| formula | symmetry | system | theory | remark | result |
|---|---|---|---|---|---|
| Hf0.3Si0.7O2/InP | - | - | ML-r2SCAN with hybrid band edges | a learned potential made the glass; this method failed a lab check | electron injection barrier 3.96 eV |
| Au6Zn2Al | C2/m | (111) surface | an ML model of the study of adsorption in HSE06 (starting from r2SCAN's structures) | - | hydrogen adsorption energy calculated with the HSE06 hybrid functional 0.06 eV |
| Sn4Mg3BaO12 | No. 204 | - | ML-r2SCAN | - | me* 0.29 m_0 |
| bilayer Ni(OH)2 | - | - | ML-r2SCAN+rVV10 | this method failed a lab check | work of separation 0.643 J/m² |